{"formula": "VP2", "sg": "P6422, hexagonal", "xc": "ML-r2SCAN meta-GGA", "ωp [eV]": 1.70}